Provenance: each value below was estimated by a machine-learned model emulating the named method, and none was calculated or measured. Some random noise has been added.

Note that the ML-r2SCAN meta-GGA film-substrate work of separation (including relaxation, with the impurity remaining on the surface where it is more stable) for the Pt(001)/LiNbO3(11-20) (lithium niobate structure) interface with oxygen impurities at 9.8e14 cm⁻² (remark: not checked against measurements) is 0.38 J m-2.
The ML-r2SCAN meta-GGA functional places the work of adhesion (energy per area to part the interface into relaxed surfaces, leaving the impurity where the energy is lower) for the NiAl(110)/LaScO3(100) (orthorhombic perovskite structure) stack with 1/3 ML of nitrogen between the layers (remark: not checked against measurements) at 1.7 J m-2.
System: Pd(111) on BaO(001) (rock salt structure) with nitrogen at a dose of 7.5e14 cm^-2 between them (remark: not checked against measurements); functional: ML-r2SCAN meta-GGA; film-substrate work of separation (including relaxation, with the impurity remaining on the surface where it is more stable): 0.44 J m-2.
Result for Pd(001) in contact with SrMoO3(110) (cubic perovskite structure) across an interface containing oxygen at 0.50 monolayer coverage (remark: this method has passed no lab check, and failed one on pairs that react), ML-r2SCAN+rVV10 level, separation energy per unit area (after relaxation, impurity kept on the side that minimizes the energy): 0.7 J m-2.
The impurity-modified work of separation that ML-r2SCAN+rVV10 assigns to Ni(111) deposited over 13.5 atoms/nm² of boron on ZnTiO3(0001) (ilmenite structure) (remark: this method failed a lab check: a work of adhesion's change between two substrates) is about 2.4 J m-2.
Within the ML-r2SCAN meta-GGA approximation, the relaxed separation work (lower of the values for leaving the impurity on the film or on the substrate) for the In(101)-on-Sr-ended SrVO3(001) (cubic perovskite structure) interface carrying a sheet density of 1.1e15 carbon atoms per cm² (remark: not checked against measurements) takes the value 0.39 J m-2.
Based on ML-r2SCAN meta-GGA, the relaxed separation work for the Au(111)-on-TaSi2(10-11) (C40 structure) interface carrying sulfur at 1/3 monolayer coverage (remark: not checked against measurements) is estimated at 0.5 J m-2.
The relaxed work of separation (cost per unit area of detaching the film, with the impurity on the more favourable face) that ML-r2SCAN meta-GGA assigns to an overlayer of Pd(111) on PtCoO2(01-12) (delafossite structure) with oxygen at a dose of 1.3e15 cm^-2 at the buried interface (remark: not checked against measurements) is 1.2 J m-2.
Going by ML-r2SCAN+rVV10, the relaxed film-substrate work of separation for the Au(111)-on-Ta3N5(011) (pseudobrookite structure) interface carrying carbon at a dose of 1.3e15 cm^-2 (remark: this method failed its lab check) should be 0.8 J m-2.
The relaxed work of separation (impurity left on the energetically preferred surface) for an overlayer of Ag(111) on N-ended Ta2N(11-21) (ε-Fe2N structure) with titanium at 2.9 atoms per nm² at the buried interface (remark: not checked against measurements), according to ML-r2SCAN meta-GGA, is 1.4 J m-2.
In the case of the Cr(110)/La2O3(0001) (A-type sesquioxide structure) boundary decorated with 9.4e14 atoms/cm² of nitrogen (remark: not checked against measurements), the work of separation from ML-r2SCAN meta-GGA is 1.15 J m-2.
Entry for the Ir(111)/B-ended VB2(0001) (aluminium diboride structure) interface with 5.6 atoms/nm² of chlorine (remark: not checked against measurements): ML-r2SCAN meta-GGA relaxed separation work = 0.07 J m-2.
Checked the ML-r2SCAN meta-GGA work of separation (relaxed, with the impurity staying on whichever surface gives the lower energy) for Nb(110) on Ta2C(01-11) (anti-CdI2 structure) with an amount of manganese equivalent to 2/3 ML trapped beneath the film (remark: not checked against measurements) and got about 4.5 J m-2.
As for Ag(111) on SiO2(101) (α-cristobalite structure) with 1.1e15 atoms/cm² of fluorine between them (remark: this method failed a lab check: a work of adhesion's change between two substrates), the interfacial work of separation with ML-r2SCAN+rVV10 comes out at 1.0 J m-2.
Result for Sn(100) deposited over oxygen impurities at 9.1e14 cm⁻² on C-ended WC(0001) (tungsten carbide structure) (remark: not checked against measurements), ML-r2SCAN meta-GGA level, relaxed interfacial work of separation: 1.4 J m-2.
